{"formula": "Sc6MgAl5", "sg": "Immm", "xc": "ML-r2SCAN", "plasma frequency [eV]": 2.9}
{"formula": "body-centered cubic W (110) with an YOF (0001) overlayer", "xc": "ML-r²SCAN+rVV10", "remark": "this method failed a lab check", "work of separation [J/m²]": 0.7}
{"formula": "orthorhombic discandium carbide", "sg": "Cmcm", "case": "(131)-oriented surface", "xc": "ML-r2SCAN", "work function [eV]": 3.2}
{"formula": "Ba3PO4N", "sg": "P213", "xc": "ML-PBE0", "static dielectric constant": 16}
{"formula": "trigonal HfNiGa", "sg": "P3m1", "xc": "ML-r²SCAN, quasi-harmonic to first order", "mean linear thermal expansion at 300 K by r2SCAN [10⁻⁶/K]": 10}
{"formula": "monoclinic SrYAlTiO6", "sg": "Pc", "case": "O vacancy", "xc": "ML-DD-RSH-CAM", "remark": "further charges may be stable", "transition level above valence band (+1/0) [eV]": 4.9}
{"formula": "rhombohedral Ac6WO12", "sg": "R-3", "case": "(11-20)-oriented surface", "xc": "ML-r2SCAN", "ionization energy [eV]": 3.7}
{"formula": "monoclinic Zn3SiSn2HgO8", "sg": "P2_1", "xc": "ML-r²SCAN+rVV10", "hole mass [m_e]": 2.2}
{"formula": "tetragonal MgCd2As2", "sg": "I4_1/acd", "xc": "ML-r²SCAN+rVV10", "remark": "without LO-TO splitting", "highest zone-center phonon [cm⁻¹]": 271}
{"formula": "RuSb on AlN(10-10)", "xc": "ML-r2SCAN", "interface energy [J/m²]": 2.4}
{"formula": "CaWMo2N6", "sg": "R3m", "xc": "ML-HSE06", "predicted band gap [eV]": 1.3}
{"formula": "amorphous Si53As11Se33Te3", "xc": "ML-r²SCAN+rVV10", "remark": "a learned potential made the glass", "Young's modulus [GPa]": 40}
{"formula": "tetragonal Al6In3Ga2Ge2Ir3", "sg": "P4/mmm", "xc": "ML-r2SCAN", "bulk modulus [GPa]": 104}
{"formula": "Zr4C2Te", "sg": "R-3m", "case": "(01-15) surface", "xc": "an ML model of the study of adsorption in HSE06+D4 (starting from r²SCAN's structures)", "adsorption energy of N by HSE06+D4 [eV]": -2.9}
{"formula": "orthorhombic NiFe2Cl6", "sg": "Pnnm", "xc": "ML-r²SCAN+U+rVV10", "hole mass [m_e]": 12}
{"formula": "SrZr0.25Hf0.75O3/BaZrO3 heterojunction, pseudomorphic on SrTiO3(001)", "xc": "an ML model of a dielectric-dependent hybrid + spin-orbit coupling", "remark": "this method failed a lab check", "hole barrier from the first layer into the second [eV]": -0.1}
{"formula": "non-crystalline Hf0.7Al0.19Mg0.06P0.05Ox", "xc": "ML-r²SCAN+rVV10", "remark": "a learned potential made the glass", "Young's modulus [GPa]": 144}
{"formula": "orthorhombic CeNb2N4", "sg": "Pnma", "xc": "ML-r2SCAN", "predicted band gap [eV]": 0.0}
{"formula": "tetragonal SrCu12Ni7Pt9Au8", "sg": "I4/m", "xc": "ML-r2SCAN", "predicted band gap [eV]": 0.0}
{"formula": "NbCd2Se3 bilayer", "xc": "ML-r²SCAN+rVV10", "remark": "this method failed a lab check", "work of separation [J/m²]": 0.34}
{"formula": "Cs2MnSnSe4", "sg": "Fddd", "case": "(100) surface", "xc": "an ML model of the study of adsorption in HSE06 (starting from r²SCAN's structures)", "adsorption energy of F by HSE06 [eV]": 0.4}
{"formula": "tetragonal molybdenum trioxide", "sg": "P4/ncc", "case": "neutral Mo vacancy, molybdenum chemical potential at its upper limit", "xc": "ML-r2SCAN", "formation energy [eV]": 11.8}
{"formula": "MgHg3S4", "sg": "Pmn21", "xc": "ML-r2SCAN", "remark": "without LO-TO splitting", "highest zone-center phonon [cm⁻¹]": 345}
{"formula": "Ta2Ga3Ge", "sg": "Amm2", "xc": "ML-PBEsol", "formation energy [eV per atom]": -0.3}
{"formula": "monoclinic Zr5Al2SiN", "sg": "Cc", "xc": "ML-r2SCAN", "phonon-limited resistivity at 300 K [μΩ cm]": 128}
{"formula": "non-crystalline silicon yttrium aluminum oxynitride (Si0.74Y0.17Al0.09O0.526N0.896)", "xc": "ML-r2SCAN", "remark": "a learned potential made the glass", "static dielectric constant": 10}
{"formula": "rhombohedral Y7Zr2Sc2Al3O22", "sg": "R3", "case": "native O interstitial", "xc": "ML-HSE06", "remark": "further charges may be stable", "transition level above valence band (+1/0) [eV]": 0.7}
{"formula": "VNi3 deposited on AlGaN2 (000-1)", "xc": "ML-r²SCAN with HSE06 band edges", "remark": "this method failed a lab check", "electron barrier [eV]": 2.0}
{"formula": "AcOCl (001) grown on RuS2 (100)", "xc": "ML-r²SCAN+rVV10 with HSE06 band edges", "valence offset (film less substrate) [eV]": -2.0}
{"formula": "triclinic NbTe2I2", "sg": "P-1", "case": "interstitial P atom", "xc": "an ML model of the study of a defect (r²SCAN+rVV10, against HSE06's band edges)", "remark": "further charges may be stable", "defect's formation energy in mid-gap, under the growth that favours it [eV]": 1.9}
{"formula": "cubic Ra2LuRuO6", "sg": "Fm-3m", "xc": "ML-HSE06", "predicted band gap [eV]": 2.2}
{"formula": "monoclinic Pd5Ba5Al2", "sg": "C2/m", "case": "(10-1)-oriented surface", "xc": "ML-r2SCAN", "surface energy [J/m²]": 0.5}